Machine-learning estimates, not calculations

cubic Pd(100)/cubic Mo$_{3}$Si(100); estimated r2SCAN+rVV10; work of separation 4.47 J/m²
monoclinic TaTe$_{2}$(20$\bar{1}$)/hexagonal Ta$_{2}$GaC(0001); estimated r2SCAN+rVV10; work of separation 1.76 J/m²